Rough figures, taken from calculations and perturbed at random.

Our approximate r²SCAN+rVV10 with HSE06 band edges estimate of the conduction band offset Ec(CaPtF6) − Ec(Ga2AsP) for CaPtF6 (01-12) [R-3] on a Ga2AsP (100) [P-4m2] [zincblende (110)] substrate is -1.32 eV.
According to approximate r²SCAN, the free energy of grain boundary segregation for the Pt(F) alloy at 600 K equals -0.5 eV.
Turning to the carbon–yttrium complex (C_O–Y_Al) in α-alumina (remark: C_O–Y_Al(+6) may not be converged; the host may rearrange around C_O–Y_Al(+6)), the approximate r²SCAN metastable transition level (6+/5+) above Ev amounts to 0.7 eV.
Density functional theory with approximate r²SCAN puts the upper bound to the energy barrier for 2D migration in the (0 1 0) plane for interstitial germanium (Ge_i) diffusion in ordered ferroelectric Hf0.5Zr0.5O2 (Pc, #7, 4+ charge state) at 2.29 eV.
For substitutional Se on Ge or Si sites at the Ge/Si0.25Ge0.75(001) interface (areal density 0.79 × 10¹⁴ cm⁻²) (remark: the alloy is an ordered stand-in), we find the approximate r²SCAN segregation energy from bulk Ge to be about -0.1 eV.
Applied to the vacancy–hydrogen complex (V_O–H_i) in ferroelectric orthorhombic hafnium oxide (remark: the atom fills the vacancy), approximate HSE06 gives the metastable donor level (+/0) above Ev as about 5.60 eV.
Checked the approximate r²SCAN relative energy of the most stable configuration found at 4.75 Å separation (q = +1, closest pair set to zero) for the fluorine–zirconium complex (F_O–Zr_Hf) in ferroelectric orthorhombic hafnium oxide and got about 0.24 eV.
If approximate r²SCAN is used for interstitial germanium (Ge_i) diffusion in magnesium oxide (neutral charge state), the resulting (1 1 1) in-plane migration barrier is about 0.2 eV.
This section concerns the iron–lithium complex (Fe_Ga–Li_i) in monoclinic gallium oxide, whose binding energy of the complex for Fe_Ga (q = -1) + Li_i (q = +1) -> (Fe_Ga–Li_i) (q = 0) (positive means attraction) in approximate HSE06 is 0.8 eV.
Note that the approximate r²SCAN segregation energy from bulk Si for Al in place of Ge or Si at the interface of Si0.75Ge0.25 on Si(110) (0.6×10¹⁴ per cm²) (remark: the alloy is an ordered stand-in) is -0.10 eV.
If you need the valence band offset Ev(ZnS0.8125Te0.1875) − Ev(Zn0.6875Mg0.3125S) for the ZnTe0.1875S0.8125–Mg0.3125Zn0.6875S heterointerface on a (001) Hg0.25Zn0.75S substrate, approximate HSE06+SOC gives 1.02 eV.
In the case of a silicon interstitial (Si_i) in silicon, the metastable donor level (+/0) below Ec from approximate HSE06 is 0.43 eV.
The approximate HSE06 data give the binding energy of the complex for neutral defects (positive means attraction) for the indium–fluorine complex (In_Si–F_i) in silicon as 1.7 eV.
Approximate HSE06+SOC puts the valence band offset Ev(InP) − Ev(In0.6875Al0.3125As) for the InP–Al0.3125In0.6875As heterointerface on a (001) In0.6875Al0.3125As substrate at -0.2 eV.
What does approximate HSE06+SOC give for the valence band offset Ev(In0.6875Ga0.3125As0.1875Sb0.8125) − Ev(In0.125Al0.375Ga0.5Sb) of the In0.6875Ga0.3125As0.1875Sb0.8125–In0.125Al0.375Ga0.5Sb heterointerface on a (001) InAs substrate? about 0.3 eV.
